Output of a DFT surrogate for possibly hypothetical materials (not simulated directly):

| formula | functional | remark | work of separation with slabs frozen at the interface geometry [J/m2] |
|---|---|---|---|
| ZrO2–crystalline Ru3Ni interface | ML-DFT-r2SCAN | a learned potential made the glass | 1.6 |
| W3Sb on amorphous HfO2 | ML-DFT-r2SCAN | a learned potential made the glass | 0.5 |
| HfSiO4–crystalline W3Lu interface, interfacial oxygen 4.5 nm⁻² | ML-DFT-r2SCAN | a learned potential made the glass | 2.3 |
| HfSiO4–HfNi interface, interfacial oxygen 4.5 nm⁻² | ML-DFT-r2SCAN | a learned potential made the glass | 2.6 |
| HfO2–crystalline MoTa interface | ML-DFT-r2SCAN | a learned potential made the glass | 2.9 |
| crystalline TaW on amorphous ZrO2 | ML-DFT-r2SCAN | a learned potential made the glass | 3.6 |
| HfSiO4–crystalline HfAlN2 interface | ML-DFT-r2SCAN | a learned potential made the glass | 2.4 |
| HfO2–crystalline WZrC2 interface, interfacial oxygen 7 nm⁻² | ML-DFT-r2SCAN | a learned potential made the glass | 2.5 |